# A fitted model's guesses for known or invented materials

Sb17S27 (space group P1) by ML-r²SCAN+rVV10 => Drude plasma frequency 0.80 eV
Pm1 Sn3 U1 (space group C2/m, No. 12) by ML-r2SCAN meta-GGA => Drude plasma frequency 2.10 eV
Ag1 Al1 La1 Pd1 (space group R3m, No. 160) by ML-r2SCAN meta-GGA => Drude plasma frequency 4.70 eV
Ga3 Ir1 Mg12 Sr8 (space group R3̄m, No. 166) by ML-r2SCAN meta-GGA => Drude plasma frequency 2.57 eV
Co1 Ga1 Ni1 Sc1 (space group F4̄3m, No. 216) by ML-r2SCAN meta-GGA => Drude plasma frequency 4.11 eV
Cu7SnTe6 (space group R3) by ML-r²SCAN+rVV10 => Drude plasma frequency 2.73 eV
Cu1 La1 Pt1 (space group Imma, No. 74) by ML-r2SCAN meta-GGA => Drude plasma frequency 3.71 eV
Cu1 Pd5 Sc2 (space group I4/mcm, No. 140) by ML-r2SCAN meta-GGA => Drude plasma frequency 3.66 eV
Ca2 Er1 O4 (space group Pbam, No. 55) by ML-r2SCAN meta-GGA => Drude plasma frequency 1.40 eV
Cu6 Mn1 Pd5 (space group Immm, No. 71) by ML-r2SCAN meta-GGA => Drude plasma frequency 5.09 eV
Ga9 Mg3 Rh2 (space group Immm, No. 71) by ML-r2SCAN meta-GGA => Drude plasma frequency 4.49 eV
La1 Ni13 P6 Sr5 Zn3 (space group I4̄m2, No. 119) by ML-r2SCAN meta-GGA => Drude plasma frequency 2.72 eV
Pt3 Se2 (space group P1̄, No. 2) by ML-r²SCAN+rVV10 => Drude plasma frequency 3.29 eV
Ag3 Ba2 Pd1 Sn4 (space group P4̄m2, No. 115) by ML-r2SCAN meta-GGA => Drude plasma frequency 4.64 eV
Li1 Pd6 Ti1 (space group Fm3̄m, No. 225) by ML-r2SCAN meta-GGA => Drude plasma frequency 4.48 eV
Ag8 Sb1 (space group R3̄m, No. 166) by ML-r2SCAN meta-GGA => Drude plasma frequency 5.90 eV
Fe8 Nb3 Ni16 Rh3 Ta6 (space group P3m1, No. 156) by ML-r2SCAN meta-GGA => Drude plasma frequency 1.91 eV
Fe1 Mn5 Rh6 (space group C2/m, No. 12) by ML-r2SCAN meta-GGA => Drude plasma frequency 3.48 eV
Ca1 La1 Tl2 (space group Fm3̄m, No. 225) by ML-r2SCAN meta-GGA => Drude plasma frequency 4.72 eV
Ag5 Ca2 Ga7 Mg1 Zn3 (space group P3̄m1, No. 164) by ML-r2SCAN meta-GGA => Drude plasma frequency 5.37 eV
Cu3 In12 Zn1 (space group P4/mmm, No. 123) by ML-r2SCAN meta-GGA => Drude plasma frequency 8.15 eV
P3 Pd5 Sc1 (space group Cmcm, No. 63) by ML-r2SCAN meta-GGA => Drude plasma frequency 2.78 eV
ordered Zr₃.₇₅Ti₁.₂₅Ir₃PtAu (space group Amm2, No. 38) by ML-r2SCAN meta-GGA => Drude plasma frequency 2.67 eV
B2 In3 Ir12 W1 (space group P4̄m2, No. 115) by ML-r2SCAN meta-GGA => Drude plasma frequency 3.22 eV
Ga1 Sc1 Zr2 (space group Immm, No. 71) by ML-r2SCAN meta-GGA => Drude plasma frequency 3.60 eV
Ga4 Ir1 Y1 (space group Cmcm, No. 63) by ML-r2SCAN meta-GGA => Drude plasma frequency 4.70 eV
In1 Mn1 Ru2 (space group P4/mmm, No. 123) by ML-r2SCAN meta-GGA => Drude plasma frequency 3.98 eV
Cs1 Ir3 P2 Rh2 (space group P2/m, No. 10) by ML-r2SCAN meta-GGA => Drude plasma frequency 3.79 eV
Bi2 Pd4 Sb1 Sn3 (space group P4̄m2, No. 115) by ML-r2SCAN meta-GGA => Drude plasma frequency 4.86 eV
P1 Rh1 Y2 (space group Cmcm, No. 63) by ML-r2SCAN meta-GGA => Drude plasma frequency 2.43 eV
AsTi4Te8 (space group R-3m) by ML-r²SCAN+rVV10 => Drude plasma frequency 1.86 eV
Sr6Pt2Au (space group P-31m) by ML-r2SCAN meta-GGA => Drude plasma frequency 2.39 eV